Note: every value here is a machine-learned estimate of the named method's result; none was calculated or measured. Some random noise has been added.

For Os(0001) in contact with fluorite-type PbF2(110) across an interface containing 3.1 atoms of C per square nanometre (remark: this method failed a lab check: a work of adhesion's change between two substrates), the work of separation (relaxed separated slabs minus the joined interface, per unit area, with the impurity on its preferred side) at the ML-predicted r2SCAN+rVV10 level of theory is 0.6 J/m2.
We consider Au(001) in contact with rutile-type ZnF2(110) across an interface containing 0.83 ML of F (remark: not checked against measurements), for which the ML-predicted r2SCAN relaxed separation work is about 0.8 J/m².
For the Ir(111)/ZrO2(111) (baddeleyite structure) stack with C impurities at 1.1e15 cm⁻² between the layers (remark: this method failed a lab check: a work of adhesion's change between two substrates), we find the ML-predicted r2SCAN+rVV10 work of adhesion (energy per area to part the interface into relaxed surfaces, leaving the impurity where the energy is lower) to be 1.0 J/m2.
Note on Cu(111) on rock salt-type ZrN(110) with P at 6.8 atoms per nm² where the two meet (remark: this method has passed no lab check, and failed one on pairs that react): separation energy per unit area (after relaxation, impurity kept on the side that minimizes the energy) with ML-predicted r2SCAN+rVV10 is about 2.3 J/m².
System: the TiAl(101)/rhombohedral trifluoride-type AlF3(01-12) junction incorporating 1.2e15 Mn atoms per square centimetre (remark: not checked against measurements); functional: ML-predicted r2SCAN; impurity-modified work of separation: 0.4 J/m².
ML-predicted r2SCAN puts the relaxed work of adhesion for the interface between Ru(0001) and Zr-ended ZrB2(0001) (aluminium diboride structure) containing 5.1e14 atoms/cm² of B (remark: not checked against measurements) at 5.1 J/m2.
The ML-predicted r2SCAN+rVV10 data give the interfacial work of separation for the Pt(111)/CaF2(111) (fluorite structure) interface with 5.6 B atoms per square nanometre (remark: this method failed a lab check: a work of adhesion's change between two substrates) as 0.91 J/m².
The ML-predicted r2SCAN+rVV10 number for the work of separation (relaxed separated slabs minus the joined interface, per unit area, with the impurity on its preferred side) of a film of Ta(110) on TiO2-ended cubic perovskite-type SrTiO3(001) with 0.45 ML of C at the interface (remark: this method failed a lab check: a work of adhesion's change between two substrates) is about 2.6 J/m².
The short answer is that the ML-predicted r2SCAN+rVV10 work of separation (relaxed separated slabs minus the joined interface, per unit area, with the impurity on its preferred side) for the Ni(111)-on-Si3N4(0001) (α-silicon nitride structure) interface carrying 1.3e15 atoms/cm² of F (remark: this method failed its lab check) is 1.5 J/m2.
ML-predicted r2SCAN+rVV10 | the Nb(110)/La2O3(0001) (A-type sesquioxide structure) boundary decorated with 1/3 ML of S (remark: this method failed a lab check: a work of adhesion's change between two substrates) | work of separation after relaxation | 1.4 J/m2
The short answer is that the ML-predicted r2SCAN+rVV10 film-substrate work of separation (including relaxation, with the impurity remaining on the surface where it is more stable) for an overlayer of Al(001) on rock salt-type HfC(110) with H at 5.5 atoms per nm² at the buried interface (remark: this method has passed no lab check, and failed one on pairs that react) is about 2.4 J/m2.
Checked the ML-predicted r2SCAN+rVV10 relaxed work of separation (impurity left on the energetically preferred surface) for a layer of Al3Sc(111) on a substrate of Zr-ended ZrB2(0001) (aluminium diboride structure) with 4.4 N atoms per square nanometre sandwiched between them (remark: this method has passed no lab check, and failed one on pairs that react) and got 3.0 J/m².
This section concerns the NiAl(110)/HfO2(111) (baddeleyite structure) junction incorporating 2.1 Cr atoms per square nanometre (remark: this method failed a lab check: a work of adhesion's change between two substrates), whose relaxed work of separation in ML-predicted r2SCAN+rVV10 is 1.3 J/m2.
For the relaxed adhesion energy (work per area to split the interface, minimized over which surface keeps the impurity) for Li(110) on B-ended aluminium diboride-type TiB2(0001) with O at a coverage of 1.11 ML where the two meet (remark: not checked against measurements), the ML-predicted r2SCAN value is 0.82 J/m².
